Estimates for ideal, clean interfaces

We ran surrogate r²SCAN+rVV10 on P63/m Nb3Se4(10-10) on R-3m KLaTe2(10-14) (remark: this method failed a lab check: work of separation) and found that its work of separation is 0.96 J/m².